Machine-learning estimates for known or invented materials (not simulated directly):

Y3Se4 (I4/mmm) by ML-r2SCAN+rVV10 → abs. cross section per particle volume (small sphere in water, 700–1350 nm) 20 μm²/μm³
Cr-Nb-Pt compound CrNbPt₂ (I4/mmm, No. 139) by ML-DFT (r2SCAN) → minimum unscreened plasma energy over polarizations 3.6 eV
BaCoFeSi2 (I-4m2) by ML-DFT (r2SCAN) → highest plasma frequency ωp in any direction 2.6 eV
Mn-Pd-Ru compound Mn₂Pd₅Ru (Cmmm, No. 65) by ML-DFT (r2SCAN) → largest atom-resolved magnetic moment 4 μ_B
LiBa₃Sc₂GaAs₂O₅ (I-4m2, No. 119) by ML-DFT (r2SCAN) → modulus of elasticity 121 GPa
PtSn4 on α-Ga2O3(11-20) by ML-r2SCAN with HSE06 band edges (remark: this method failed a lab check) → ΦBp 3.6 eV
Ga-Sn-Bi compound Ga₁₅SnBi₄ (P4/mmm, No. 123) by ML-r2SCAN+rVV10 → abs. cross section per particle volume (small sphere in water, 400–700 nm) 4.8 μm²/μm³
Zr₂Tc₂AgIr₈Rh₂ (P4/mbm, No. 127) by ML-DFT (r2SCAN) → absorptive part ε2 of the interband dielectric function averaged from 800 to 2500 nm 68